# Approximate values from a learned model for real and hypothetical materials

Task: estimate the ML-r²SCAN result for Mg₃O₃₀Si₂Ti₄Y₆Zr₃ (C2/c).
Answer: static dielectric constant 27.7

Q: What does ML-r2SCAN and r2SCAN+rVV10 give for Ba₆CdNiS₃Se₃ (Pnma)?
A: The static dielectric constant is 13.8.

Q: What does ML-HSE give for Lu₃O₁₂SbTa₂ (I4₁/amd)?
A: The static dielectric constant is 32.5.

Q: What does ML-r²SCAN give for I₄OTa₄Te₉ (C2/c)?
A: The static dielectric constant is 12.8.

Task: estimate the ML-r2SCAN+U and HSE06 result for Al₂Cd₂O₁₃Ti₄ (C2/m).
Answer: static dielectric constant 24.6

Q: What does ML-PBEsol+U give for BaSr2PtS5 (P-4b2)?
A: The static dielectric constant is 17.1.

Task: estimate the ML-r2SCAN+U, with HSE06's ε∞ result for CaO₆V₂ (P1̄).
Answer: static dielectric constant 12.4

Q: What does ML-r²SCAN give for BiO2 (C2/c)?
A: The static dielectric constant is 24.2.

Q: What does ML-r²SCAN give for Na₄O₈Zr₃ (P4₁32)?
A: The static dielectric constant is 13.3.

Q: What does ML-r²SCAN give for O₁₂Si₅Zn₂ (P2)?
A: The static dielectric constant is 4.73.

Task: estimate the ML-r²SCAN result for C₁₅H₁₃NO₂ (P1̄).
Answer: static dielectric constant 4.03

Q: What does ML-r2SCANh give for ZnGa2O4 (Aem2)?
A: The static dielectric constant is 8.9.

Task: estimate the ML-r2SCAN and r2SCAN+rVV10 result for AuCa₉I₁₅Ni₂ (P1̄).
Answer: static dielectric constant 8.4

Q: What does ML-r²SCAN give for Cd2Ge3O8 (P312)?
A: The static dielectric constant is 11.7.

Q: What does ML-r2SCAN and r2SCAN+rVV10 give for MgCd4InAuSe7 (P-1)?
A: The static dielectric constant is 11.8.

Q: What does ML-r2SCAN+rVV10 give for In₆Sb₂Se₉SiZn (P2₁)?
A: The static dielectric constant is 11.9.